Formula, Space group, System, Method, Remark, Result
Mg₃ZrAs₂P₆, "P2/m, #10", at 300 K, ML-r2SCAN, -, phonon thermal conductivity of the isotopically pure crystal 5.4 W/(m K)
Mg(0001) on ScN(001) (rock salt structure), -, -, ML-r²SCAN+rVV10, this method failed a lab check, ideal work of separation (W_sep) 0.91 J/m^2
SmBiI₂F₄, "P4/nnc, #126", -, ML-r²SCAN0, -, high-frequency relative permittivity 4.18
Cs₂KZn₂F₇, "C2/c, #15", -, ML-r2SCAN, -, ΔE_f -2.84 eV per atom